ML-r²SCAN+rVV10 shifted to the HSE06 gap gives N15H15Hf (P-1, no. 2) a 589 nm absorption coefficient due to k-conserving transitions of 0 per μm.
ML-r²SCAN shifted to the HSE06 gap gives Pr2Cd3Sb4S12 (P-1, no. 2) a 589 nm absorption coefficient due to k-conserving transitions of 0 per μm.
ML-r²SCAN shifted to the HSE06 gap predicts that HgGe(VO4)2 (C2/m, no. 12) has a 589 nm absorption coefficient due to k-conserving transitions of 0 per μm.
ML-r²SCAN+rVV10 shifted to the HSE06 gap gives Rb2GdSb4As3S13 (Ibam, no. 72) a 589 nm absorption coefficient due to k-conserving transitions of 0 per μm.
ML-r²SCAN shifted to the HSE06 gap predicts that AgInCr2O8 (I-4m2, no. 119) has a 589 nm absorption coefficient due to k-conserving transitions of 0 per μm.
ML-r²SCAN+rVV10 shifted to the HSE06 gap gives BaY2Se4 (Cmcm) a 589 nm absorption coefficient due to k-conserving transitions of 0 per μm.
ML-r²SCAN+rVV10 shifted to the HSE06 gap gives TiNb4P2H8Kr2F30 (C2/c, no. 15) a 589 nm absorption coefficient due to k-conserving transitions of 0 per μm.
ML-r²SCAN shifted to the HSE06 gap predicts that PbMgCaO4 (Imma) has a 589 nm absorption coefficient due to k-conserving transitions of 0 per μm.
ML-r²SCAN+rVV10 shifted to the HSE06 gap gives GeP2Se4 (C2/m, no. 12) a 589 nm absorption coefficient due to k-conserving transitions of 32 per μm.
ML-r²SCAN shifted to the HSE06 gap gives Cs2FrHg2F7 (I4/mmm) a 589 nm absorption coefficient due to k-conserving transitions of 0 per μm.
ML-r²SCAN+rVV10 shifted to the HSE06 gap predicts that GdTl3Po6BiI3 (Pm, no. 6) has a 589 nm absorption coefficient due to k-conserving transitions of 21 per μm.
ML-r²SCAN+U shifted to the HSE06 gap predicts that Cu3CdO4 (C2/m, no. 12) has a 589 nm absorption coefficient due to k-conserving transitions of 0 per μm.
ML-r²SCAN shifted to the HSE06 gap gives LiVTeS (P63mc) a 589 nm absorption coefficient due to k-conserving transitions of 36 per μm.
ML-r²SCAN shifted to the HSE06 gap predicts that K6Si2O7 (P-3) has a 589 nm absorption coefficient due to k-conserving transitions of 0 per μm.
ML-r²SCAN+rVV10 shifted to the HSE06 gap gives GdCuO2 (P2_1/m, no. 11) a 589 nm absorption coefficient due to k-conserving transitions of 0 per μm.
ML-r²SCAN+rVV10 shifted to the HSE06 gap predicts that Fr4Cu2PoBr4Cl14 (I4/mmm) has a 589 nm absorption coefficient due to k-conserving transitions of 18 per μm.
ML-r²SCAN shifted to the HSE06 gap predicts that KSrBO3 (P6_3/mmc, no. 194) has a 589 nm absorption coefficient due to k-conserving transitions of 0 per μm.
ML-r²SCAN+U shifted to the HSE06 gap gives FeNi2F6 (P4_2/mnm, no. 136) a 589 nm absorption coefficient due to k-conserving transitions of 0 per μm.
ML-r²SCAN shifted to the HSE06 gap gives Cs2LiInF6 (Fm-3m) a 589 nm absorption coefficient due to k-conserving transitions of 0 per μm.
ML-r²SCAN shifted to the HSE06 gap predicts that Be2Rh2O5 (Fm-3m) has a 589 nm absorption coefficient due to k-conserving transitions of 0 per μm.
ML-r²SCAN shifted to the HSE06 gap gives Cd2HfIrO6 (P2/c, no. 13) a 589 nm absorption coefficient due to k-conserving transitions of 16 per μm.
ML-r²SCAN+rVV10 shifted to the HSE06 gap predicts that Cs5InPb8 (R-3m, no. 166) has a 589 nm absorption coefficient due to k-conserving transitions of 54 per μm.
ML-r²SCAN shifted to the HSE06 gap predicts that K2Li3GaO4 (Ibam) has a 589 nm absorption coefficient due to k-conserving transitions of 0 per μm.
ML-r²SCAN+rVV10 shifted to the HSE06 gap predicts that K2LaBiTe4 (P2/m, no. 10) has a 589 nm absorption coefficient due to k-conserving transitions of 0 per μm.